Machine-learning estimates for real and hypothetical materials (not simulated directly)

amorphous SiO$_2$/HfO$_2$ interface modified by an oxide layer of 50 at.% Lu and 50 at.% Pa on a cation basis by ML-r²SCAN (remark: a learned potential made the glass; this method failed a lab check; the HfO2 is largely crystalline) → ΔV$_{th}$ -0.09 V
amorphous SiO$_2$/HfO$_2$ interface modified by an oxide layer of 75 at.% Ti and 25 at.% Al on a cation basis by ML-r²SCAN (remark: a learned potential made the glass; this method failed a lab check; the HfO2 is largely crystalline) → ΔV$_{th}$ 0.01 V
amorphous SiO$_2$/HfO$_2$ interface modified by an oxide layer of 50 at.% B and 50 at.% Sr on a cation basis by ML-r²SCAN (remark: a learned potential made the glass; this method failed a lab check; the HfO2 is largely crystalline) → ΔV$_{th}$ -0.78 V
amorphous SiO2/HfO2 with an oxide layer of 50% Ca and 50% Sc, at 10.9×10¹⁴ cations/cm² by ML-r²SCAN (remark: a learned potential made the glass; this method failed a lab check; the HfO2 is largely crystalline) → ΔV$_{th}$ -0.52 V
amorphous SiO2/HfO2 with an oxide layer of 50% Gd and 50% Ti by ML-r²SCAN (remark: a learned potential made the glass; this method failed a lab check; the HfO2 is largely crystalline) → ΔV$_{th}$ -0.22 V
amorphous SiO$_2$/HfO$_2$ interface modified by an oxide layer of 75 at.% Pb and 25 at.% Na on a cation basis by ML-r²SCAN (remark: a learned potential made the glass; this method failed a lab check; the HfO2 is largely crystalline) → ΔV$_{th}$ -1.14 V
amorphous SiO2/HfO2 with an oxide layer of 75% Pm and 25% Ta by ML-r²SCAN (remark: a learned potential made the glass; this method failed a lab check; the HfO2 is largely crystalline) → ΔV$_{th}$ -0.40 V
amorphous SiO$_2$/HfO$_2$ interface modified by an oxide layer of 50 at.% Pm and 50 at.% Zr on a cation basis by ML-r²SCAN (remark: a learned potential made the glass; this method failed a lab check; the HfO2 is largely crystalline) → ΔV$_{th}$ -0.33 V
amorphous SiO$_2$/HfO$_2$ interface modified by an oxide layer of 50 at.% Bi and 50 at.% Ta on a cation basis by ML-r²SCAN (remark: a learned potential made the glass; this method failed a lab check; the HfO2 is largely crystalline) → ΔV$_{th}$ -0.47 V
amorphous SiO$_2$/HfO$_2$ interface modified by an oxide layer of 75 at.% Pa and 25 at.% Ga on a cation basis by ML-r²SCAN (remark: a learned potential made the glass; this method failed a lab check; the HfO2 is largely crystalline) → ΔV$_{th}$ -0.13 V
amorphous SiO2/HfO2 with an oxide layer of 50% Mg and 50% Ta, at 3.6×10¹⁴ cations/cm² by ML-r²SCAN (remark: a learned potential made the glass; this method failed a lab check; the HfO2 is largely crystalline) → ΔV$_{th}$ -0.16 V
amorphous SiO2/HfO2 with an oxide layer of 50% Sc and 50% Tm by ML-r²SCAN (remark: a learned potential made the glass; this method failed a lab check; the HfO2 is largely crystalline) → ΔV$_{th}$ -0.18 V
a-SiO$_2$/uranium oxide/a-HfO$_2$ heterostructure by ML-r²SCAN (remark: a learned potential made the glass; this method failed a lab check; the HfO2 is largely crystalline) → ΔV$_{th}$ -0.26 V
amorphous SiO$_2$/HfO$_2$ interface modified by an oxide layer of 50 at.% Ba and 50 at.% Li on a cation basis by ML-r²SCAN (remark: a learned potential made the glass; this method failed a lab check; the HfO2 is largely crystalline) → ΔV$_{th}$ -1.20 V
amorphous SiO$_2$/HfO$_2$ interface modified by an oxide layer of 75 at.% Dy and 25 at.% Ag on a cation basis by ML-r²SCAN (remark: a learned potential made the glass; this method failed a lab check; the HfO2 is largely crystalline) → ΔV$_{th}$ -0.69 V
amorphous SiO$_2$/HfO$_2$ interface modified by an oxide layer of 75 at.% B and 25 at.% Ca on a cation basis by ML-r²SCAN (remark: a learned potential made the glass; this method failed a lab check; the HfO2 is largely crystalline) → ΔV$_{th}$ -0.46 V